## glassy Si$_{0.56}$P$_{0.23}$Al$_{0.21}$O$_{2.01}$
ML-r2SCAN results
remark: a learned potential made the glass
static dielectric constant: 4.22

## amorphous Y63Ti37 oxide
ML-r2SCAN results
remark: a learned potential made the glass
static dielectric constant: 21.4

## amorphous Si29N18H14C39 at 2.176 g/cm³
ML-r2SCAN results
remark: a learned potential made the glass
static dielectric constant: 8.5

## amorphous Ba37Zr23Co23Si17 oxide
ML-r2SCAN results
remark: a learned potential made the glass
static dielectric constant: 13.8